Surrogate-model predictions.

Within ML-r2SCAN with HSE06 band edges, the point defect Co_Mg in Mg2SiO4 (magnesium orthosilicate) [Cmc21, #36] (remark: further charges may be stable) is found to have an acceptor ionization energy (0/-1) of 5.3 eV.
The point defect Cl_O in gittinsite (ZrCaSi2O7) was studied in ML-r2SCAN with HSE06 band edges (remark: further charges may be stable), where its acceptor ionization energy (0/-1) equals 5.8 eV.